Machine-learning estimates, not calculations

crystal  method  remark  work of separation [J m⁻²]
Fe (110) bonded to MoO2 (100)  estimated r²SCAN+rVV10  this method has passed no lab check, and failed one on pairs that react  2.62
Fe (110) bonded to N-terminated tungsten carbide-type TaN (0001)  estimated r²SCAN+rVV10  this method has passed no lab check, and failed one on pairs that react  4.27
PrCd (110) grown on Na2O (110)  estimated r²SCAN+rVV10  this method failed a lab check: work of separation  1.74
hexagonal GaN (10-10) grown on Li2PdO2 (001)  estimated r²SCAN+rVV10  -  0.86
body-centered cubic W (111) grown on ThRh3 (111)  estimated r²SCAN+rVV10  -  4.5
AlInP2 (112) [zincblende (110)] grown on GaP (110)  estimated r²SCAN+rVV10  -  2.07
PtCoO2 (01-12) grown on Ga (111)  estimated r²SCAN+rVV10  -  1.96
PtTe (0001) grown on CuAu (110)  estimated r²SCAN+rVV10  -  1.35
SnO2 (110) grown on HfSe2 (0001)  estimated r²SCAN+rVV10  -  0.31
ZrSe3 (001) grown on CsPbF3 (100)  estimated r²SCAN+rVV10  -  0.26
TaB2 (10-11) grown on Ta2GaC (0001)  estimated r²SCAN+rVV10  -  4.77
HfH2 (112) grown on Ir (100)  estimated r²SCAN+rVV10  -  4.3
R-3m Pt2Te3(0001) on Pm-3m HoHg(111)  estimated r²SCAN+rVV10  -  1.86
P213 PdGa(110) on Cmcm SrSn(010)  estimated r²SCAN+rVV10  -  1.7
RuAl (110) bonded to TiAl-terminated Ti3AlC (001)  estimated r²SCAN+rVV10  this method has passed no lab check, and failed one on pairs that react  3.93
SrS (100) grown on TiS2 (0001)  estimated r²SCAN+rVV10  -  0.44